Estimated by a model fitted to DFT

{"compound": "cubic CSi", "space_group": "F-43m", "system": "silicon-vacancy-assisted migration of silicon-site arsenic, 3C, q=-2", "method": "surrogate DFT-r2SCAN", "migration barrier [eV]": 3.6}
{"compound": "GaN", "system": "arsenic–nitrogen complex (As_Ga–Nᵢ)", "method": "ML-DFT-HSE06", "Eb (> 0 is attractive) for (As_Ga-Nᵢ)¹⁻ formed from As_Ga⁰ + Nᵢ¹⁻ [eV]": 1.55}
{"compound": "monoclinic HfO2", "space_group": "P21/c", "system": "As on Hf's site next to a vacancy of O", "method": "ML-predicted DFT-HSE06", "remark": "shallow levels aren't counted", "(3-/2-) level relative to the valence band maximum [eV]": 4.79}
{"compound": "corundum (Al₂O₃)", "system": "tin–tungsten complex (Sn_Al–W_Al)", "method": "surrogate DFT-HSE06", "remark": "shallow levels aren't counted", "(2-/1-) level relative to the valence band maximum [eV]": 6.89}
{"compound": "Si", "system": "palladium–silicon complex (Pd_Si–Siᵢ)", "method": "ML-DFT-HSE06", "Eb (> 0 is attractive) for EF at midgap [eV]": 2.3}
{"compound": "monoclinic ZrO2", "space_group": "P21/c", "system": "Ca on Zr's site next to interstitial O", "method": "surrogate DFT-HSE06", "remark": "shallow levels aren't counted", "(4-/2-) level relative to the valence band maximum [eV]": 2.89}
{"compound": "HfZrO4", "space_group": "Pc", "system": "Mg on Hf's site next to Mn on Zr's site, an ordered alloy", "method": "ML-estimated DFT-HSE06", "Eb (> 0 is attractive) for (Mg_Hf-Mn_Zr)²⁺ formed from Mg_Hf¹⁺ + Mn_Zr¹⁺ [eV]": 0.62}
{"compound": "AlN", "system": "cobalt–manganese complex (Coᵢ–Mnᵢ)", "method": "estimated DFT-HSE06", "Eb (> 0 is attractive) for neutral pair from neutral constituents [eV]": 0.81}
{"compound": "bixbyite In₂O₃", "system": "sulfur–vacancy complex (S_O–V_In)", "method": "ML-DFT-HSE06", "Eb (> 0 is attractive) for (S_O-V_In)⁵⁺ formed from S_O⁴⁺ + V_In¹⁺ [eV]": 6.71}